Machine-learning estimates, not calculations

1. Si (space group Fd-3m), vacancy-mediated H diffusion, diamond-cubic, on Si's site, paired with a vacancy of Si, charge +1: estimated HSE06 long-range migration barrier 1.71 eV
2. diamond, interstitial Fe, q = +2: ML-estimated r2SCAN migration barrier 2.18 eV
3. zinc-blende ZnSe, +4 state of Sn(i): ML-estimated HSE06 migration barrier 1.68 eV
4. Cu2O, Br_int^+1, cuprite: ML-predicted r2SCAN migration energy 0.37 eV
5. α-Al2O3, Zn in interstitial configuration in charge state 0: estimated HSE06 activation energy for migration 1.5 eV
6. TaC (space group Fm-3m), Pd on C moving with a neighbouring V_C, rock-salt: estimated r2SCAN migration barrier 3.89 eV
7. BeO (space group P63mc), interstitial Lu atoms in the +3 charge state, wurtzite: surrogate r2SCAN migration energy 2.24 eV
8. HfO2 (space group Pca21), interstitially diffusing Si carrying total charge -2, polar orthorhombic: surrogate r2SCAN migration barrier 1.02 eV
9. fluorite CaF2, Mo on interstitial sites with charge +2: surrogate r2SCAN migration energy 2.08 eV
10. GeO2 (space group P3121), mobile interstitial B in charge state +1, α-quartz: ML-predicted r2SCAN migration barrier 1.28 eV
11. TiO2 (space group I41/amd), Cu_int [+3], anatase: surrogate r2SCAN migration barrier 1.12 eV
12. SiC (space group F-43m), Co_Si bound to a nearest-neighbour Si vacancy in the +1 charge state, 3C: ML-predicted r2SCAN hopping barrier for long-range diffusion 5.44 eV
13. GaSb, -1 state of P_i, zinc-blende: ML-HSE06 long-range migration barrier 0.89 eV
14. rock-salt MgO, Te(O) diffusing via V(O) [0]: ML-estimated HSE06 migration energy 5.02 eV
15. germanium, +2 state of interstitial Nb: ML-r2SCAN energy barrier for diffusion (excluding formation) 1.47 eV
16. AlAs, +1 state of the Br interstitial, zinc-blende: ML-estimated r2SCAN activation energy for migration 1.31 eV